| formula | functional | remark | valence-band edge of the first layer above that of the second layer [eV] |
|---|---|---|---|
| β-Al0.25In0.5Ga1.25O3/β-In0.25Ga1.75O3 on β-AlGaO3(−201) | an ML model of a dielectric-dependent hybrid + SOC | this method failed a lab check | 0.25 |
| SrSn₀.₇₅Hf₀.₂₅O₃/YLuO₃ heterostructure grown on LaLu₀.₇₅Y₀.₂₅O₃(001) | an ML model of a dielectric-dependent hybrid + SOC | this method failed a lab check | -0.90 |
| AgNbO₃/PbGe₀.₅Zr₀.₅O₃ heterostructure grown on KTaO₃(001) | an ML model of a dielectric-dependent hybrid + SOC | this method failed a lab check | 0.00 |
| β-Ga₁.₅Al₀.₅O₃/β-Al₁.₂₅In₀.₂₅Ga₀.₅O₃ heterostructure grown on β-In₀.₅Ga₁.₅O₃(010) | an ML model of a dielectric-dependent hybrid + SOC | this method failed a lab check | 0.25 |
| SrZrO₃/KTaO₃ heterostructure grown on BaTiO₃(001) | an ML model of a dielectric-dependent hybrid + SOC | this method failed a lab check | -0.27 |
| β-Al₀.₇₅In₀.₅Ga₀.₇₅O₃/β-Ga₁.₇₅Al₀.₂₅O₃ heterostructure grown on β-Al₀.₂₅In₀.₅Ga₁.₂₅O₃(010) | an ML model of a dielectric-dependent hybrid + SOC | this method failed a lab check | -0.06 |
| β-Ga₁.₂₅Al₀.₇₅O₃/β-AlGa₀.₅In₀.₅O₃ heterostructure grown on β-AlGaO₃(001) | an ML model of a dielectric-dependent hybrid + SOC | this method failed a lab check | -0.22 |
| Sr₀.₅Pb₀.₅Hf₀.₇₅Sn₀.₂₅O₃/AgNb₀.₇₅Ta₀.₂₅O₃ heterostructure grown on BiScO₃(001) | an ML model of a dielectric-dependent hybrid + SOC | this method failed a lab check | 0.02 |
| β-In0.25Ga1.75O3/β-Al1.5In0.5O3 on β-Al1.5In0.25Ga0.25O3(001) | an ML model of a dielectric-dependent hybrid + SOC | this method failed a lab check | 0.25 |
| KNbO₃/SrZrO₃ heterostructure grown on SrSn₀.₅Ti₀.₅O₃(001) | an ML model of a dielectric-dependent hybrid + SOC | this method failed a lab check | 0.47 |
| PbTi₀.₂₅Hf₀.₇₅O₃/BaSnO₃ heterostructure grown on SrTiO₃(001) | an ML model of a dielectric-dependent hybrid + SOC | this method failed a lab check | 1.65 |
| KNbO3/PbTiO3 on LSAT(001) | an ML model of a dielectric-dependent hybrid + SOC | this method failed a lab check | -1.25 |
| NaNb₀.₂₅Ta₀.₇₅O₃/Ba₀.₅Sr₀.₅Ti₀.₂₅Ge₀.₇₅O₃ heterostructure grown on KTaO₃(001) | an ML model of a dielectric-dependent hybrid + SOC | this method failed a lab check | -0.30 |
| β-Ga₂O₃/β-AlGaO₃ heterostructure grown on β-Al₁.₅Ga₀.₅O₃(010) | an ML model of a dielectric-dependent hybrid + SOC | this method failed a lab check | 0.03 |
| LaGa0.75Sc0.25O3/NaTaO3 on K0.5Na0.5NbO3(001) | an ML model of a dielectric-dependent hybrid + SOC | this method failed a lab check | 0.13 |
| BiY₀.₂₅Al₀.₇₅O₃/KSb₀.₅Nb₀.₅O₃ heterostructure grown on AgNbO₃(001) | an ML model of a dielectric-dependent hybrid + SOC | this method failed a lab check | 0.86 |
| NaSbO₃/LaY₀.₅Ga₀.₅O₃ heterostructure grown on CaTiO₃(001) | an ML model of a dielectric-dependent hybrid + SOC | this method failed a lab check | -1.02 |
| PbSn₀.₂₅Zr₀.₇₅O₃/Sr₀.₅Ca₀.₅Zr₀.₇₅Ti₀.₂₅O₃ heterostructure grown on Sr₀.₅Pb₀.₅ZrO₃(001) | an ML model of a dielectric-dependent hybrid + SOC | this method failed a lab check | 0.93 |
| β-Ga₁.₂₅Al₀.₇₅O₃/β-In₀.₅Al₀.₅GaO₃ heterostructure grown on β-Al₁.₂₅Ga₀.₇₅O₃(2̄01) | an ML model of a dielectric-dependent hybrid + SOC | this method failed a lab check | -0.60 |
| LaScO₃/Ca₀.₅Ba₀.₅GeO₃ heterostructure grown on KNbO₃(001) | an ML model of a dielectric-dependent hybrid + SOC | this method failed a lab check | 0.04 |
| β-Ga₀.₇₅Al₁.₂₅O₃/β-Ga₁.₅Al₀.₅O₃ heterostructure grown on β-Al₀.₂₅Ga₁.₇₅O₃(010) | an ML model of a dielectric-dependent hybrid + SOC | this method failed a lab check | -0.14 |
| Y₀.₅La₀.₅LuO₃/La₀.₅Bi₀.₅In₀.₅Lu₀.₅O₃ heterostructure grown on LaLuO₃(001) | an ML model of a dielectric-dependent hybrid + SOC | this method failed a lab check | -0.27 |
| β-In0.5Ga1.5O3/β-Al0.25In0.5Ga1.25O3 on β-Al0.75In0.5Ga0.75O3(010) | an ML model of a dielectric-dependent hybrid + SOC | this method failed a lab check | -0.09 |
| Ag₀.₅K₀.₅SbO₃/SrSnO₃ heterostructure grown on SrSn₀.₅Ti₀.₅O₃(001) | an ML model of a dielectric-dependent hybrid + SOC | this method failed a lab check | 1.09 |
| β-Ga₁.₇₅In₀.₂₅O₃/β-Ga₀.₅Al₁.₅O₃ heterostructure grown on β-Al₀.₇₅In₀.₅Ga₀.₇₅O₃(010) | an ML model of a dielectric-dependent hybrid + SOC | this method failed a lab check | 0.10 |
| SrGe₀.₂₅Sn₀.₇₅O₃/Ca₀.₅Pb₀.₅Hf₀.₅Ti₀.₅O₃ heterostructure grown on NdScO₃(001) | an ML model of a dielectric-dependent hybrid + SOC | this method failed a lab check | -1.67 |
| SrTi₀.₇₅Sn₀.₂₅O₃/AgSb₀.₇₅Nb₀.₂₅O₃ heterostructure grown on KSbO₃(001) | an ML model of a dielectric-dependent hybrid + SOC | this method failed a lab check | -0.51 |
| β-Al0.25In0.5Ga1.25O3/β-AlIn0.5Ga0.5O3 on β-Al1.25In0.25Ga0.5O3(001) | an ML model of a dielectric-dependent hybrid + SOC | this method failed a lab check | 0.16 |
| SrGeO₃/Pb₀.₅Ba₀.₅HfO₃ heterostructure grown on Sr₀.₅Pb₀.₅Zr₀.₂₅Ge₀.₇₅O₃(001) | an ML model of a dielectric-dependent hybrid + SOC | this method failed a lab check | -0.57 |
| PbSnO₃/NaSbO₃ heterostructure grown on NdGaO₃(001) | an ML model of a dielectric-dependent hybrid + SOC | this method failed a lab check | 1.54 |
| Pb₀.₅Sr₀.₅ZrO₃/KTaO₃ heterostructure grown on K₀.₅Ag₀.₅TaO₃(001) | an ML model of a dielectric-dependent hybrid + SOC | this method failed a lab check | 1.11 |
| Pb₀.₅Sr₀.₅ZrO₃/BaSn₀.₇₅Hf₀.₂₅O₃ heterostructure grown on LaScO₃(001) | an ML model of a dielectric-dependent hybrid + SOC | this method failed a lab check | 1.47 |